Estimates for ideal, clean interfaces

Q: What does estimated r2SCAN+rVV10 give for SnO2-terminated BaSnO3 (001) with a Pt (001) overlayer (remark: this method failed a lab check: a work of adhesion's change between two substrates)?
A: The work of separation is 1.96 J/m².

Q: What does estimated r2SCAN+rVV10 give for tetragonal AgInS2 (110) on cubic ScN (100)?
A: The work of separation is 0.65 J/m².

Q: What does estimated r2SCAN+rVV10 give for hexagonal Y5Ge3 (0001) on trigonal BaMg2P2 (0001) (remark: this method failed a lab check: work of separation)?
A: The work of separation is 1.66 J/m².

Task: estimate the estimated r2SCAN+rVV10 result for hexagonal Re (0001) on tetragonal Ba2TiSi2O8 (100) (remark: this method failed a lab check: work of separation).
Answer: work of separation 0.97 J/m²

Q: What does estimated r2SCAN+rVV10 give for Pna21 BeSiN2(010) on P42/mnm MgH2(100)?
A: The work of separation is 2.02 J/m².

Task: estimate the estimated r2SCAN+rVV10 result for D8m W5Si3 (100) on rhombohedral B (01-12) (remark: this method failed a lab check: work of separation).
Answer: work of separation 3.34 J/m²

Q: What does estimated r2SCAN+rVV10 give for rhombohedral PtTe (0001) on hexagonal WN (0001)?
A: The work of separation is 2.27 J/m².

Task: estimate the estimated r2SCAN+rVV10 result for fcc Cu (100) on rhombohedral BaSiF6 (10-10) (remark: this method failed a lab check: work of separation).
Answer: work of separation 0.31 J/m²

Task: estimate the estimated r2SCAN+rVV10 result for orthorhombic CuSe2 (010) on tetragonal V3B2 (110).
Answer: work of separation 4.19 J/m²

Q: What does estimated r2SCAN+rVV10 give for cubic Pd3Sn (111) on tetragonal Ba2Nb5O9 (001)?
A: The work of separation is 1.44 J/m².

Q: What does estimated r2SCAN+rVV10 give for Pnnm OsP2(001) on P312 SrGeTeO6(0001)?
A: The work of separation is 0.61 J/m².

Q: What does estimated r2SCAN+rVV10 give for hexagonal TaSi2 (10-10) on rhombohedral AlF3 (01-12) (remark: this method failed a lab check: work of separation)?
A: The work of separation is 0.77 J/m².

Task: estimate the estimated r2SCAN+rVV10 result for Cmcm CrB(021) on P-62m Pt2Ge(11-21).
Answer: work of separation 4.06 J/m²

Task: estimate the estimated r2SCAN+rVV10 result for rhombohedral perovskite LaCuO3 (10-14) on tetragonal InGaP2 (112) [zincblende (110)] (remark: this method failed a lab check: work of separation).
Answer: work of separation 2.53 J/m²

Q: What does estimated r2SCAN+rVV10 give for hexagonal Ti (10-11) on tetragonal Nb3B2 (111)?
A: The work of separation is 5.32 J/m².

Q: What does estimated r2SCAN+rVV10 give for hexagonal Nb2GaC (0001) on cubic ScS (100)?
A: The work of separation is 2.51 J/m².

Q: What does estimated r2SCAN+rVV10 give for cubic GaP (110) on half-Heusler TmNiSb (110)?
A: The work of separation is 1.58 J/m².

Q: What does estimated r2SCAN+rVV10 give for orthorhombic Pd2B (101) on hexagonal WSe2 (0001) (remark: this method failed a lab check: work of separation)?
A: The work of separation is 0.76 J/m².

Task: estimate the estimated r2SCAN+rVV10 result for cubic Fe (111) on β-BiF3 (101) (remark: this method failed a lab check: work of separation).
Answer: work of separation 1.46 J/m²

Task: estimate the estimated r2SCAN+rVV10 result for rutile-type RuO2 (110) on cubic LaNi2 (110).
Answer: work of separation 3.55 J/m²

Task: estimate the estimated r2SCAN+rVV10 result for H-phase Ti2AlN (0001) on orthorhombic Mo2C (101).
Answer: work of separation 4.81 J/m²

Q: What does estimated r2SCAN+rVV10 give for Pb(001) on Ti-ended Ti2SnC(0001) (211 MAX structure) (remark: this method has passed no lab check, and failed one on pairs that react)?
A: The work of separation is 2.52 J/m².

Task: estimate the estimated r2SCAN+rVV10 result for TiAl-terminated Ti3AlC (001) with a Pd (111) overlayer (remark: this method has passed no lab check, and failed one on pairs that react).
Answer: work of separation 4.46 J/m²

Q: What does estimated r2SCAN+rVV10 give for NaCl-type KI (100) on orthorhombic inverse perovskite Sr3SiO (010)?
A: The work of separation is 0.47 J/m².

Q: What does estimated r2SCAN+rVV10 give for hexagonal V2AlC (0001) on rhombohedral YOF (0001) (remark: this method failed a lab check: work of separation)?
A: The work of separation is 0.78 J/m².

Task: estimate the estimated r2SCAN+rVV10 result for hexagonal VB2 (10-11) on cubic SrS (100) (remark: this method failed a lab check: work of separation).
Answer: work of separation 0.62 J/m²

Task: estimate the estimated r2SCAN+rVV10 result for cubic ZrN (100) on orthorhombic SrZnO2 (101) (remark: this method failed a lab check: work of separation).
Answer: work of separation 2.01 J/m²

Q: What does estimated r2SCAN+rVV10 give for Pm-3m NiAl(111) on P-3m1 SrMg2N2(10-11) (remark: this method failed a lab check: work of separation)?
A: The work of separation is 1.68 J/m².

Task: estimate the estimated r2SCAN+rVV10 result for rutile-type RuO2 (100) on rhombohedral TlSbTe2 (0001) (remark: this method failed a lab check: work of separation).
Answer: work of separation 0.66 J/m²

Task: estimate the estimated r2SCAN+rVV10 result for Pbcn V2C(010) on C2/m NbAs2(001).
Answer: work of separation 3.93 J/m²

Q: What does estimated r2SCAN+rVV10 give for Pbam Ca2SnO4(010) on I4/mmm Dy2O2Te(101)?
A: The work of separation is 1.43 J/m².

Task: estimate the estimated r2SCAN+rVV10 result for chalcopyrite AgGaTe2 (110) on hexagonal BN (0001).
Answer: work of separation 0.24 J/m²